Surrogate-model predictions

According to estimated r²SCAN+rVV10, P63/mmc Zn(10-10) on Fm-3m NbC(100) has a separation work of 1.48 J m⁻².

According to estimated r²SCAN+rVV10, HfW<sub>2</sub>(110) on MgAu(110) has a separation work of 3.14 J m⁻².

According to estimated r²SCAN+rVV10, Si<sub>2</sub>N<sub>2</sub>O(010) with an Al(111) overlayer (remark: this method failed its lab check) has an ideal work of separation (W<sub>sep</sub>) of 1.91 J m⁻².

According to estimated r²SCAN+rVV10, Ti<sub>2</sub>N(210) on PdCoO<sub>2</sub>(01-12) has a separation work of 3.89 J m⁻².

At the estimated r²SCAN+rVV10 level, YPo(100) on SrSe(100) (remark: this method failed a lab check: work of separation) shows a separation work of 0.56 J m⁻².

According to estimated r²SCAN+rVV10, V(110) on hexagonal GaN(11-20) (remark: this method failed a lab check: work of separation) has a separation work of 3.54 J m⁻².

According to estimated r²SCAN+rVV10, ZrSi(210) with a Rh(001) overlayer (remark: this method has passed no lab check, and failed one on pairs that react) has an ideal work of separation (W<sub>sep</sub>) of 5.04 J m⁻².

At the estimated r²SCAN+rVV10 level, TiO<sub>2</sub>(112) (I4<sub>1</sub>/amd) on Bi<sub>2</sub>Te<sub>3</sub>(0001) shows a separation work of 0.23 J m⁻².

According to estimated r²SCAN+rVV10, NdSe(100) on RbSmO<sub>2</sub>(10-11) (remark: this method failed a lab check: work of separation) has a separation work of 0.68 J m⁻².

According to estimated r²SCAN+rVV10, corundum-type In<sub>2</sub>O<sub>3</sub>(11−20) with an Al(001) overlayer (remark: this method failed a lab check: a work of adhesion's change between two substrates) has an ideal work of separation (W<sub>sep</sub>) of 2.48 J m⁻².

According to estimated r²SCAN+rVV10, R-3m PdCoO2(0001) on I4/mmm Pa(101) has a separation work of 6.14 J m⁻².

At the estimated r²SCAN+rVV10 level, Ba<sub>2</sub>PCl(10-14) on AgGaTe<sub>2</sub>(110) shows a separation work of 0.78 J m⁻².

According to estimated r²SCAN+rVV10, CdZnTe<sub>2</sub>(112) [zincblende (110)] on TaRuSb(110) has a separation work of 1.84 J m⁻².

At the estimated r²SCAN+rVV10 level, Cd(0001) on AuSn(10-10) shows a separation work of 1.04 J m⁻².

According to estimated r²SCAN+rVV10, Ti-terminated Ti<sub>3</sub>SiC<sub>2</sub>(0001) with a Na(110) overlayer (remark: this method has passed no lab check, and failed one on pairs that react) has an ideal work of separation (W<sub>sep</sub>) of 1.29 J m⁻².

According to estimated r²SCAN+rVV10, MgCu<sub>2</sub>(100) on RuIn<sub>3</sub>(001) (remark: this method failed a lab check: work of separation) has a separation work of 2.34 J m⁻².

At the estimated r²SCAN+rVV10 level, PdSi(101) on TiSi<sub>2</sub>(010) (Fddd) shows a separation work of 2.54 J m⁻².

According to estimated r²SCAN+rVV10, I41/amd Sn(110) on P63/mmc LiO(0001) (remark: this method failed a lab check: work of separation) has a separation work of 0.71 J m⁻².

At the estimated r²SCAN+rVV10 level, Ni<sub>3</sub>C(11-23) on ZrSiS(001) shows a separation work of 1.87 J m⁻².

According to estimated r²SCAN+rVV10, HfSi(001) on In(001) has a separation work of 1.76 J m⁻².

According to estimated r²SCAN+rVV10, P-6m2 MoP(10-10) on P63/mmc Ti3SiC2(0001) has a separation work of 4.76 J m⁻².

At the estimated r²SCAN+rVV10 level, Pbam Ru5Si3(010) on Fm-3m Ca(100) shows a separation work of 2.82 J m⁻².

According to estimated r²SCAN+rVV10, Pnma Sb2Se3(100) on P4/nmm AgLaOS(102) has a separation work of 0.59 J m⁻².

At the estimated r²SCAN+rVV10 level, Bi<sub>2</sub>Ti<sub>4</sub>O<sub>11</sub>(20-1) on Th<sub>3</sub>N<sub>4</sub>(0001) shows a separation work of 1.24 J m⁻².